{"compound": "non-crystalline Si₃₇.₅Mg₂.₄O₂₅.₉N₃₄.₃", "method": "ML-r²SCAN+rVV10", "remark": "a learned potential made the glass", "gravimetric density [g/cc]": 2.8}
{"compound": "non-crystalline arsenic-selenium-sulfur (35 at.% As, 9 at.% Se and 56 at.% S)", "method": "ML-r²SCAN+rVV10", "remark": "a learned potential made the glass", "gravimetric density [g/cc]": 3.2}
{"compound": "non-crystalline Zr₂₉.₂Al₁₀.₃O₃₃.₉N₂₆.₆", "method": "ML-r²SCAN+rVV10", "remark": "a learned potential made the glass", "gravimetric density [g/cc]": 5.1}
{"compound": "non-crystalline indium-arsenic-antimony-selenium (13 at.% In, 22 at.% As, 18 at.% Sb and 47 at.% Se)", "method": "ML-r²SCAN+rVV10", "remark": "a learned potential made the glass", "gravimetric density [g/cc]": 5.2}
{"compound": "amorphous Al86Sc14 oxynitride with 6% N", "method": "ML-r²SCAN+rVV10", "remark": "a learned potential made the glass", "gravimetric density [g/cc]": 3.2}
{"compound": "amorphous In69Sb15Zn11Ge5 oxide", "method": "ML-r²SCAN+rVV10", "remark": "a learned potential made the glass", "gravimetric density [g/cc]": 6.6}
{"compound": "non-crystalline Ta-Nb-Ti-La-O (cation ratio Ta:Nb:Ti:La = 67:16:10:7)", "method": "ML-r²SCAN+rVV10", "remark": "a learned potential made the glass", "gravimetric density [g/cc]": 6.7}
{"compound": "non-crystalline gallium-tellurium-sulfur (15 at.% Ga, 58 at.% Te and 27 at.% S)", "method": "ML-r²SCAN+rVV10", "remark": "a learned potential made the glass", "gravimetric density [g/cc]": 4.9}
{"compound": "amorphous iron-magnesium-chromium (53 at.% Fe, 42 at.% Mg and 5 at.% Cr)", "method": "ML-DFT (r2SCAN)", "remark": "a learned potential made the glass", "gravimetric density [g/cc]": 4.5}
{"compound": "non-crystalline Ga/Zn-doped SnO₂ (16 cation % Ga and 7 cation % Zn)", "method": "ML-r²SCAN+rVV10", "remark": "a learned potential made the glass", "gravimetric density [g/cc]": 6.4}
{"compound": "non-crystalline indium-silicon-tellurium (16 at.% In, 35 at.% Si and 49 at.% Te)", "method": "ML-r²SCAN+rVV10", "remark": "a learned potential made the glass", "gravimetric density [g/cc]": 4.7}
{"compound": "non-crystalline IGZO (In:Zn:Ga = 76:20:4)", "method": "ML-r²SCAN+rVV10", "remark": "a learned potential made the glass", "gravimetric density [g/cc]": 6.6}
{"compound": "non-crystalline (B₀.₆₃Y₀.₃₇)₂O₃", "method": "ML-r²SCAN+rVV10", "remark": "a learned potential made the glass", "gravimetric density [g/cc]": 3.6}
{"compound": "non-crystalline germanium-arsenic-antimony-selenium (23 at.% Ge, 17 at.% As, 9 at.% Sb and 51 at.% Se)", "method": "ML-r²SCAN+rVV10", "remark": "a learned potential made the glass", "gravimetric density [g/cc]": 4.6}
{"compound": "amorphous Nb83Al13Ti4 oxide", "method": "ML-r²SCAN+rVV10", "remark": "a learned potential made the glass", "gravimetric density [g/cc]": 4.1}
{"compound": "non-crystalline (B₀.₆₁Al₀.₃₃Sc₀.₀₆)₂O₃", "method": "ML-r²SCAN+rVV10", "remark": "a learned potential made the glass", "gravimetric density [g/cc]": 2.4}
{"compound": "non-crystalline Al-Ca-B-O (cation ratio Al:Ca:B = 67:20:13)", "method": "ML-r²SCAN+rVV10", "remark": "a learned potential made the glass", "gravimetric density [g/cc]": 2.9}
{"compound": "non-crystalline Al/B-doped Ta₂O₅ (10 cation % Al and 8 cation % B)", "method": "ML-r²SCAN+rVV10", "remark": "a learned potential made the glass", "gravimetric density [g/cc]": 6.8}
{"compound": "non-crystalline W-doped ZrO₂ (20 cation % W)", "method": "ML-r²SCAN+rVV10", "remark": "a learned potential made the glass", "gravimetric density [g/cc]": 5.8}
{"compound": "amorphous Si68La22B10 oxide", "method": "ML-r²SCAN+rVV10", "remark": "a learned potential made the glass", "gravimetric density [g/cc]": 3.3}
{"compound": "non-crystalline La-Hf-O (cation ratio La:Hf = 63:37)", "method": "ML-r²SCAN+rVV10", "remark": "a learned potential made the glass", "gravimetric density [g/cc]": 7.3}
{"compound": "amorphous Hf0.68Al0.32O1.552N0.192", "method": "ML-r²SCAN+rVV10", "remark": "a learned potential made the glass", "gravimetric density [g/cc]": 8.0}
{"compound": "amorphous Al77Zr10Fe8Nb5 oxide", "method": "ML-r²SCAN+rVV10", "remark": "a learned potential made the glass", "gravimetric density [g/cc]": 3.7}
{"compound": "non-crystalline Zn-In-Mg-O (cation ratio Zn:In:Mg = 65:20:15)", "method": "ML-r²SCAN+rVV10", "remark": "a learned potential made the glass", "gravimetric density [g/cc]": 5.5}
{"compound": "amorphous Mo49B26Hf25", "method": "ML-DFT (r2SCAN)", "remark": "a learned potential made the glass", "gravimetric density [g/cc]": 10.7}
{"compound": "amorphous aluminum-yttrium-boron (49 at.% Al, 29 at.% Y and 22 at.% B)", "method": "ML-DFT (r2SCAN)", "remark": "a learned potential made the glass", "gravimetric density [g/cc]": 3.7}
{"compound": "non-crystalline Ta-Al-La-O (cation ratio Ta:Al:La = 55:36:9)", "method": "ML-r²SCAN+rVV10", "remark": "a learned potential made the glass", "gravimetric density [g/cc]": 6.4}
{"compound": "amorphous cobalt-gallium-zirconium-boron (75 at.% Co, 13 at.% Ga, 6 at.% Zr and 6 at.% B)", "method": "ML-DFT (r2SCAN)", "remark": "a learned potential made the glass", "gravimetric density [g/cc]": 8.5}
{"compound": "non-crystalline Si₂₇.₃Sr₁₆.₁O₂₈.₃N₂₈.₃", "method": "ML-r²SCAN+rVV10", "remark": "a learned potential made the glass", "gravimetric density [g/cc]": 3.6}
{"compound": "amorphous cobalt-iron-tantalum-boron (55 at.% Co, 31 at.% Fe, 7 at.% Ta and 7 at.% B)", "method": "ML-DFT (r2SCAN)", "remark": "a learned potential made the glass", "gravimetric density [g/cc]": 9.3}
{"compound": "non-crystalline Y₂₂.₂Si₁₆.₈O₄₉.₄N₁₁.₆", "method": "ML-r²SCAN+rVV10", "remark": "a learned potential made the glass", "gravimetric density [g/cc]": 4.2}
{"compound": "amorphous Ge47Sn27Mg26 oxide", "method": "ML-r²SCAN+rVV10", "remark": "a learned potential made the glass", "gravimetric density [g/cc]": 4.8}